Estimated by a model fitted to DFT

β-Si3N4, complex of substitutional Ba on the Si sublattice and a Fe interstitial
functional: ML-estimated HSE06
remark: shallow levels aren't counted
transition level below conduction band (0/-1): 3.35 eV